The numbers that follow are not calculations or measurements: all are machine-learned estimates of what the specified method would give. Some random noise has been added.

For the interface segregation energy (referenced to the dopant inside the semiconductor, negative if the best interface site attracts it) of the Cu interstitial at the HfSi2/Ge(110) interface (remark: an idealized interface), estimated r2SCAN yields -1.8 eV.
If estimated r2SCAN is used for the N interstitial at the interface that Ge(001) forms with Ni2Ga3 (remark: an idealized interface), the resulting interface segregation energy (lowest-energy interface site minus semiconductor bulk site) is -1.5 eV.
Estimated dopant segregation energy (best interface site relative to the semiconductor interior, negative if the interface is preferred) for the Zn_Si substitutional defect sitting between the LaH2 (relaxed from COD 1538926) film and the Si(111) surface (remark: an idealized interface) (estimated r2SCAN): -0.85 eV.
For an interstitial H atom at the Cr/Si(111) interface (remark: an idealized interface), the dopant segregation energy at the estimated r2SCAN level of theory is about -1.31 eV.
The estimated r2SCAN value of the interface segregation energy for amorphous Si0.7Ge0.3O2 on Si(001) with interstitial Nb at the interface (remark: an idealized interface; a learned potential made the glass) is about -3.7 eV.
The estimated r2SCAN functional places the interfacial segregation energy for the Pt_i defect sitting between the OsB2 film and the Ge(001) surface (remark: an idealized interface) at -2.1 eV.
We report the estimated r2SCAN bulk-to-interface transfer energy (dopant energy at the best interface site minus that in the semiconductor) for the Hf5Ge3/Si(110) interface with a single Na interstitial (remark: an idealized interface) as -2.3 eV.
With exchange and correlation described by estimated r2SCAN, the segregation energy (minimum dopant energy over interface sites minus its energy within the semiconductor) for the Mo/Si(110) heterointerface hosting Bi on the Si sublattice (remark: an idealized interface) is about -0.9 eV.
Modelling an extra Sc atom between lattice sites where C49-TiSi2 meets Ge(111) (remark: an idealized interface) with estimated r2SCAN, one finds that the minimum segregation energy (interface minus semiconductor interior, at the most favourable site) is -1.1 eV.
This section concerns interstitial Ti at the interface of Ge(111) with an overlayer of Hf3Si2 (U3Si2 type) (remark: an idealized interface), whose interfacial segregation energy (energy at the preferred interface site, taking the semiconductor interior as zero) in estimated r2SCAN is -3.3 eV.
We consider the Ge_Si substitutional defect where ZrSi (FeB type) meets Si(110) (remark: an idealized interface), for which the estimated r2SCAN segregation energy (minimum dopant energy over interface sites minus its energy within the semiconductor) is 0.2 eV.
Here the energy of segregation (dopant at the optimal interface site minus dopant in the semiconductor) for Ta at an interstitial site at the buried interface of Ni2Ga3 (relaxed from COD 7221118)-covered Si(110) (remark: an idealized interface) is given by estimated r2SCAN as -1.97 eV.
For an interface between PdSn4 and Si(110) containing an interstitial Ru atom (remark: an idealized interface), the best-site segregation energy expected from estimated r2SCAN is -1.3 eV.
The short answer is that the estimated r2SCAN segregation energy (negative when the best interface site is more stable than a site inside the semiconductor) for Ga substituting for Si at the interface between Mo3Ga and Si(001) (remark: an idealized interface) is -1.1 eV.
